Machine-learning estimates, not calculations

quartz-type GeO2, complex of a Li_Ge substitution and a Na atom occupying a Ge site by ML-estimated HSE06 (remark: shallow levels aren't counted) → -1/-2 level, VBM-referenced 2.68 eV
wurtzite AlN (P63mc), substitutional Mn on the Al sublattice paired with a V_Al vacancy by estimated HSE06 (remark: shallow levels aren't counted) → energy of the +2/+1 transition above the valence band top 0.55 eV
hexagonal La2O3, complex of carbon replacing a lanthanum atom and nitrogen in place of one oxygen atom by surrogate HSE06 (remark: shallow levels aren't counted) → thermodynamic charge transition level (-4/-6) from the valence band 4.7 eV
zincite (ZnO), Ga on Zn's site next to interstitial Mn by ML-HSE06 (remark: shallow levels aren't counted) → transition level above valence band (+2/+1) 1.54 eV
zinc-blende GaP, Al on Ga's site next to interstitial Ni by estimated HSE06 (remark: shallow levels aren't counted) → transition level above valence band (+1/0) 0.51 eV
alpha-GaN, nearest-neighbor pair of an Y_Ga substitution and an As atom occupying a N site by ML-predicted HSE06 (remark: shallow levels aren't counted) → +2/+1 level, VBM-referenced 0.12 eV
cubic GaAs, Nb on Ga's site next to interstitial Na by estimated HSE06 (remark: shallow levels aren't counted) → ε(+2/+1) above the valence band maximum 0.33 eV
bixbyite Y2O3, single Fe atom replacing Y and one S atom in place of a host O atom on neighbouring sites by ML-HSE06 (remark: shallow levels aren't counted) → +4/+2 thermodynamic level (from VBM) 1.05 eV
diamond-cubic Ge (Fd-3m), F interstitial directly beside Cr substituting for Ge by ML-HSE06 (remark: shallow levels aren't counted) → transition level above valence band (+1/-1) 0.21 eV
monoclinic HfO2 (P21/c), nearest-neighbor pair of a N interstitial and Na on the Hf site by ML-estimated HSE06 (remark: shallow levels aren't counted) → -2/-4 charge-state transition energy above the VBM 3.6 eV
cubic Sc2O3 (Ia-3), arsenic at a scandium site paired with boron on the scandium site by estimated HSE06 (remark: shallow levels aren't counted) → transition level above valence band (+3/+2) 0.3 eV
sphalerite-type CdTe, P on Cd's site next to Ti on Cd's site by ML-estimated HSE06 (remark: shallow levels aren't counted) → +3/+2 level relative to the VBM 0.54 eV